ML-DFT-r2SCAN predicts that a neutral Ba vacancy in Ba4SrAs4 (Cmce) (Ba-rich) has a defect formation energy of 3.78 eV.

ML-DFT-r2SCAN gives a neutral missing N atom (v_N) in Co14Mg3Ge4N3 (R3) (N-rich) a defect formation energy of 0.67 eV.

ML-DFT-r2SCAN gives a neutral missing Os atom (v_Os) in Ba2La2Zr6Ge15Os3 (F-43m) (Os-rich) a defect formation energy of 1.29 eV.

ML-DFT-r2SCAN predicts that a neutral missing O atom (v_O) in InLiO2 (R-3m) (O-rich) has a defect formation energy of 4.48 eV.

ML-DFT-r2SCAN predicts that a neutral missing Sn atom (v_Sn) in Sn2Ru (I4/mcm) (Sn-rich) has a defect formation energy of 1.53 eV.

ML-r²SCAN+U gives a neutral missing O atom (Va_O) in V3Rb4K2P6O24 (P-1) (O-rich) a defect formation energy of 3.37 eV.

ML-HSE06+D3 predicts that a neutral missing Te atom (v_Te) in YYbTe3 (R3m) (Te-rich) has a defect formation energy of 1.60 eV.

ML-DFT-r2SCAN predicts that a neutral missing Sc atom (v_Sc) in ScRh7Si8 (P-1) (Sc-rich) has a defect formation energy of 3.42 eV.

ML-DFT-r2SCAN predicts that a neutral missing Ir atom (v_Ir) in IrCa2 (Fm-3m) (Ir-rich) has a defect formation energy of 0.14 eV.

ML-DFT-r2SCAN predicts that a neutral missing Cu atom (v_Cu) in Hg2Cu2O5 (P2/c) (Cu-rich) has a defect formation energy of 3.44 eV.

ML-r²SCAN+rVV10 predicts that a neutral missing Cr atom (v_Cr) in Cr2BaTe4 (R-3m) (Cr-rich) has a defect formation energy of 1.95 eV.

ML-DFT-r2SCAN predicts that a neutral missing Sn atom (v_Sn) in Nb2Sn2O7 (C2/m) (Sn-rich) has a defect formation energy of 2.50 eV.

ML-DFT-r2SCAN predicts that a neutral missing Sn atom (v_Sn) in ordered Sr0.5Ca0.5Sn3 (P4/mmm) (Sn-rich) has a defect formation energy of 0.37 eV.

ML-DFT-HSE06 gives a neutral missing O atom (v_O) in CrSmGe2O7 (P21/c) (O-rich) a defect formation energy of 3.58 eV.

ML-DFT-r2SCAN gives a neutral missing Si atom (v_Si) in Ir5Sc2SiC2 (P4/mbm) (Si-rich) a defect formation energy of 1.25 eV.

ML-r²SCAN+rVV10 predicts that a neutral missing Te atom (v_Te) in ordered Sn0.5Ge0.5Te (Pmc21) (Te-rich) has a defect formation energy of 1.86 eV.